Approximate values: calculated results with some random noise added.

With exchange and correlation described by approximate HSE06 + SOC, the E_c(In0.3125Al0.625Ga0.0625N) - E_c(Al0.5625Ga0.4375N) for Al0.5625Ga0.4375N/In0.3125Al0.625Ga0.0625N on GaN(0001) is about -1.0 eV.
The approximate DFT-r2SCAN solute segregation energy ΔE_seg referenced to a bulk-like site in Ge for Ga in place of Ge or Si at the interface of Ge on Si0.25Ge0.75(001) (0.79×10¹⁴ per cm²) (remark: the alloy is an ordered stand-in) is about -0.01 eV.
The approximate DFT-HSE06 functional places the binding energy for neutral pair from neutral constituents (energy released on pairing) for a Sn atom occupying an In lattice site adjacent to a Sn atom occupying an In lattice site in cubic indium(III) phosphide (F-43m, no. 216) at -0.59 eV.
Checked the approximate DFT-HSE06 binding energy for Fermi level at the host's own trapped hole's level (energy released on pairing) for a Ge atom occupying an In lattice site adjacent to interstitial H in bixbyite indium sesquioxide and got about -0.2 eV.
The approximate DFT-r2SCAN result for the energy change on moving the impurity from the interior of GaN to the interior of AlN of substitutional Sn on the Al or Ga site at the AlN/GaN(0001) heterointerface (2.85×10¹⁴ per cm²) is about 0.40 eV.
In approximate DFT-HSE06, the binding energy for neutral pair from neutral constituents (energy released on pairing) associated with a S atom occupying an As lattice site adjacent to a Se atom occupying an As lattice site in zinc-blende gallium(III) arsenide (remark: the host may rearrange around S_As–Se_As(0)) is about 0.59 eV.
Result for the Al0.8125Ga0.1875P–Al0.0625Ga0.9375P heterointerface, (001) orientation, at the in-plane lattice constant of Al0.625Ga0.375P, approximate HSE06 + SOC level, E_c(Al0.0625Ga0.9375P) - E_c(Al0.8125Ga0.1875P): 0.38 eV.
The value we adopt for the approximate DFT-HSE06 binding energy for Fermi level at the host's own trapped hole's level (energy released on pairing) of C on O's site next to Y on Zr's site in HfZrO4 (Pc, an ordered alloy) (remark: C_O–Y_Zr(+5) has rearranged away from the named sites; C_O–Y_Zr(+5) may not be converged; the host may rearrange around C_O(+6); C_O(+6) may not be converged; the host may rearrange around Y_Zr(+1)) is about 0.93 eV.
Result for diffusion of the In_Ta-v_Ta complex in rock-salt tantalum monocarbide (Fm-3m, no. 225), approximate DFT-r2SCAN level, maximum E_saddle among steps that move the dopant: 1.57 eV.
Evaluating the solute segregation energy ΔE_seg referenced to a bulk-like site in Si for an interfacial N_Ge or N_Si defect in the Si0.75Ge0.25/Si(110) heterostructure (1.19×10¹⁴ per cm²) (remark: another sort of site lies lower; the alloy is an ordered stand-in) with approximate DFT-r2SCAN gives -0.17 eV.
